Estimated by a model fitted to DFT

Within ML-r2SCAN+rVV10, the LuRh2(111) [Fd-3m]/Ti(0001) [P6_3/mmc] interface is found to have a work per unit area to separate the interface into two free surfaces of 5.85 J m-2.

C2/m TaTe2(20-1) on F-43m BP(111)A was studied in ML-r2SCAN+rVV10 (remark: this method failed a lab check: work of separation), where its work per unit area to separate the interface into two free surfaces equals 0.57 J m-2.

Within ML-r2SCAN+rVV10, the CoAl(110) [Pm-3m]/BaSrTi2O6(100) [I4mm] [perovskite (110)] interface (remark: this method failed a lab check: work of separation) is found to have a work per unit area to separate the interface into two free surfaces of 1.36 J m-2.

P6222 TaGe2(10-10) on P21/m PbTi3O7(001) was studied in ML-r2SCAN+rVV10 (remark: this method failed a lab check: work of separation), where its work per unit area to separate the interface into two free surfaces equals 1.86 J m-2.

the La2O2Te(102) [I4/mmm]/CaCd2P2(0001) [P-3m1] interface was studied in ML-r2SCAN+rVV10, where its work per unit area to separate the interface into two free surfaces equals 0.79 J m-2.

the Zr(10-10) [P6_3/mmc]/HfO2(101) [P4_2/nmc] interface was studied in ML-r2SCAN+rVV10 (remark: this method failed a lab check: work of separation), where its work per unit area to separate the interface into two free surfaces equals 1.99 J m-2.

the ZrSiS(001) [P4/nmm]/CsPbBr3(110) [Pm-3m] interface was studied in ML-r2SCAN+rVV10 (remark: this method failed a lab check: work of separation), where its work per unit area to separate the interface into two free surfaces equals 0.25 J m-2.

Within ML-r2SCAN+rVV10, the AlAs(100) [F-43m]/RuS2(100) [Pa-3] interface is found to have a work per unit area to separate the interface into two free surfaces of 1.75 J m-2.

the ThRh3(100) [Pm-3m]/CrO2(100) [P4_2/mnm] interface was studied in ML-r2SCAN+rVV10, where its work per unit area to separate the interface into two free surfaces equals 2.54 J m-2.

Within ML-r2SCAN+rVV10, the TaB2(0001) [P6/mmm]/B6P(01-12) [R-3m] interface (remark: this method failed a lab check: work of separation) is found to have a work per unit area to separate the interface into two free surfaces of 4.85 J m-2.

Fm-3m GdSb(100) on Pnma Cr3C2(001) was studied in ML-r2SCAN+rVV10, where its work per unit area to separate the interface into two free surfaces equals 2.77 J m-2.

Within ML-r2SCAN+rVV10, the V3B4(110) [Immm]/NbRu(101) [P4/mmm] interface is found to have a work per unit area to separate the interface into two free surfaces of 4.65 J m-2.

Within ML-r2SCAN+rVV10, the YSi2(10-10) [P6/mmm]/YB2(10-10) [P6/mmm] interface is found to have a work per unit area to separate the interface into two free surfaces of 3.38 J m-2.

the Pd(111) [Fm-3m]/ScNiSb(110) [F-43m] interface was studied in ML-r2SCAN+rVV10 (remark: this method failed a lab check: work of separation), where its work per unit area to separate the interface into two free surfaces equals 3.39 J m-2.

the Be(10-11) [P6_3/mmc]/NiAs(10-10) [P6_3/mmc] interface was studied in ML-r2SCAN+rVV10, where its work per unit area to separate the interface into two free surfaces equals 1.94 J m-2.

the TiSe2(0001) [P-3m1]/MgS(100) [Fm-3m] interface was studied in ML-r2SCAN+rVV10 (remark: this method failed a lab check: work of separation), where its work per unit area to separate the interface into two free surfaces equals 0.3 J m-2.